Rough figures, taken from calculations and perturbed at random

approximate HSE06 run on α-Al2O3, Ca on Al's site next to Ga on Al's site finished: binding energy (positive if they attract) (Ca_Al(+2) + Ga_Al(0) → Ca_Al–Ga_Al(+2)) = 0.26 eV
approximate HSE06 run on HfO2 (Pca21), migration of interstitial zirconium, polar orthorhombic, charge +2, unpaired electrons: 2 (remark: The search reached its limit of time before it had tried every likely hop, so a lower path is likelier than usual; r2SCAN's barrier changed by +0.51 eV from the smaller supercell to the larger, so it may not be converged in the cell's size; If the spin changes on the way, to 0 unpaired electrons, the barrier in r2SCAN could be as low as 2.00 eV; If the spin changes on the way, to 0 unpaired electrons, the barrier in HSE06 could be as low as 2.05 eV) finished: energy barrier for diffusion (excluding formation) (within the (0 1 0) plane) = 2.68 eV
approximate HSE06 run on wurtzite GaN, Mn substituting for Ga beside a Ge_Ga substitution finished: binding energy of the +1 complex = 0.08 eV
approximate DFT (r2SCAN) run on ZrO2 (P21/c), vanadium migration by the interstitial mechanism, monoclinic, charge +5 finished: migration barrier Em in the [1 0 1] direction = 2.5 eV
approximate HSE06 run on zinc-blende GaSb, gallium replacing an antimony atom (remark: Ga_Sb(0) may not be converged; Ga_Sb(-1) may not be converged) finished: 0/-1 thermodynamic level (from VBM) = 0.28 eV
approximate HSE06 run on c-Si, B_Si-In_Si complex finished: pair binding energy at total charge 0 = 0.51 eV
approximate HSE06 run on alpha-quartz SiO2 (P3221), complex of a N_O substitution and substitutional Zr on the Si sublattice finished: transition level above valence band (0/-1) = 3.24 eV
approximate HSE06 run on β-Si3N4, empty Si lattice site and one O atom in an interstitial position side by side (remark: v_Si–O_i(-1) can rearrange into a lower defect; v_Si–O_i(-2) can rearrange into a lower defect; v_Si–O_i can rearrange into a lower defect) finished: transition level above valence band (-1/-2) = 2.59 eV
approximate HSE06 run on wurtzite AlN (P63mc), complex of substitutional Ca on the Al sublattice and Ge in place of one Al atom finished: transition level for 0/-2 relative to the VBM = 6.07 eV
approximate HSE06 run on 4H-SiC, complex of phosphorus in place of one carbon atom and an extra, interstitial carbon atom finished: energy gain upon P_C(+1) + C_i(0) → P_C–C_i(+1) = -0.35 eV
approximate HSE06 run on β-Ga2O3, Al atom occupying a Ga site paired with a missing Ga atom (remark: the host may rearrange around Al_Ga–v_Ga(-2); Al_Ga–v_Ga can rearrange into a lower defect; the host may rearrange around v_Ga(-2); v_Ga can rearrange into a lower defect) finished: pair binding energy for a Fermi level at mid-gap = 0.27 eV
approximate HSE06 run on AlAs, In atom at an interstitial site with charge +1, zinc-blende finished: long-range migration barrier (in all three dimensions) = 0.61 eV